Estimates, from a fitted model

# ML-estimated enthalpy of formation [eV/at.]; ML-estimated coefficient of thermal conductivity [W m⁻¹ K⁻¹]; ML-estimated incompressibility [GPa]; ML-estimated Debye temperature Θ_D [K]
Cs2YAgCl6: -2.20 0.48 25.6 180
LaAg2BiTe4: -0.66 0.47 43.3 170
Ag3As: 0.03 21 86 190
Ag4SeN2O7: -0.25 0.45 36.0 180
Ag0.94Ge0.06: 0.02 100 101 210
Mn3Ge3Ru2O13: -1.77 3.5 135 440
Pt0.97S1.8Se0.2: -0.37 27 51 250
EuO2: -2.91 5.4 167 390
SnS3: -0.49 2.8 28.4 240
aluminum monoselenide (AlSe): -0.98 14 30.1 240
SbF5 (C2/m): -2.27 2.6 14.7 230
SiH2O3: -2.07 3.2 23.3 450
SnSiO3: -2.40 10 27.4 360
germanium antimonide (GeSb): -0.02 18 40.8 220
CsCdI3 (P63/mmc): -1.18 0.35 13.0 100
ZnW4O10: -2.04 3.8 193 410
Hf2Ir: -0.78 13 153 190
CaFeSiO4F (C2/c, #15): -2.94 4.7 118 570
Ba2W3O8 (P6_3mc, #186): -2.56 4.4 139 370
GaSeI (Pnma, #62): -0.70 1.7 19.8 160
Mn2.95Er0.05O1.95 (I4/mmm, #139): -1.47 5.6 113 440
Li0.05Ni0.95O: -1.28 19 188 600
Sr2CoMoSe6: -1.09 0.80 50 200
Y3Pt4: -1.17 11 130 220
DyO2: -3.36 5.2 177 420
DyAl3: -0.45 48 77 400
TiCo2O: -1.21 17 216 440
Al3O: -1.07 24 102 550
LaHf2F11: -4.13 2.3 63 320
TeCl6: -0.57 1.1 7.6 140
zirconium monogermanide (ZrGe): -0.92 16 130 420
Bi3Ir: -0.13 2.3 80 150